Estimates, from a fitted model

# ML-estimated band gap [electron-volts]; ML-estimated formation enthalpy [eV/atom]; ML-estimated bulk modulus [GPa]; ML-estimated thermal conductivity [W/m·K]; ML-estimated high-frequency relative permittivity
Ga3P, 1.02 -0.22 58 7.3 15.9
PbS0.9Se0.1 (space group No. 225), 0.42 -0.50 53 1.45 17.9
Ba0.03Sr7.977Ge2.043Bi7.949Se24, 0.70 -1.1 41.0 0.468 12.0
AgZrLaS4, 1.83 -1.7 68 1.02 7.2
Sb2S0.1Se2.9, 1.16 -0.26 29.7 0.83 15.4
Ga4Zn3Sb2AsP3, 1.15 -0.34 70 4.34 11.2
AlSiSBr3O4, 5.14 -1.9 15.5 1.87 2.80
B12.35Cu0.65C2, 2.29 -0.12 199 34.3 7.2